Estimated by a model fitted to DFT

According to ML-predicted r2SCAN+rVV10, Fm$\bar{3}$m ytterbium(100) on R$\bar{3}$m strontium nitride iodide (11$\bar{2}$0) (remark: this method failed a lab check: work of separation) has a W$_{sep}$ of 0.82 J/m². At the ML-predicted r2SCAN+rVV10 level, I4$_{1}$/amd yttrium disilicide (101) on I4/mmm tungsten disilicide (001) shows a W$_{sep}$ of 2.61 J/m². According to ML-predicted r2SCAN+rVV10, I4/mcm titanium diantimonide (112) on Pm$\bar{3}$m TaIr$_{3}$(111) has a W$_{sep}$ of 3.19 J/m². According to ML-predicted r2SCAN+rVV10, Pm$\bar{3}$m LuPd(100) on R$\bar{3}$ barium hexafluorostannate (11$\bar{2}$0) (remark: this method failed a lab check: work of separation) has a W$_{sep}$ of 3.7 J/m².